Predictions of a model fitted to DFT for possibly hypothetical materials (not simulated directly)

- a-(Sn0.76Te0.24)O2: ML-r2SCAN (remark: a learned potential made the glass) static dielectric constant 15.3
- orthorhombic Cr6ErGe6 in No. 38: ML-r2SCAN bulk modulus 88 GPa
- amorphous Ta74Si21Zr5 oxide: ML-r2SCAN (remark: a learned potential made the glass) formation energy -2.91 eV/atom
- orthorhombic NbO6RbU in No. 74: ML-PBEsol predicted band gap 1.59 eV
- IrO2 (100)/AgLaOS (001): ML-r2SCAN+rVV10 (remark: this method failed a lab check) work of separation 1.18 J/m²
- monoclinic Ba2LaLi5S6 in No. 12, Ba_Li defect: ML-r2SCAN with HSE06 band edges (remark: further charges may be stable) transition level above valence band (+1/0) 3.10 eV
- Ba0.5Ca0.5GeO3/Sr0.5Ca0.5ZrO3 heterostructure, coherently strained to (001)-oriented NdGaO3: an ML model of a dielectric-dependent hybrid with spin–orbit coupling (remark: this method failed a lab check) hole barrier from the first layer into the second 0.36 eV
- tetragonal Ba3In6Ir3Mg5 in No. 129: ML-r2SCAN predicted band gap 0.00 eV
- RuO2 (110) contact to Ba2ZnO3 (001): ML-r2SCAN+rVV10 with HSE06 band edges (remark: this method failed a lab check) electron barrier 2.89 eV
- rhombohedral Al2AsCo2Ir2Zr in No. 166: ML-r2SCAN plasma frequency 3.34 eV
- trigonal BaNaSbSe3 in No. 147: ML-r2SCAN+D3 energy of formation -1.28 eV/atom
- trigonal Ni2ScSn in No. 162: ML-r2SCAN phonon-limited resistivity at 300 K 33.0 μΩ cm